Predictions of a model fitted to DFT for known or invented materials:

Calculations on tetragonal Ga1 Mn5 V4 [P4/mmm] with ML-r2SCAN yield a C66 of 92.0 GPa.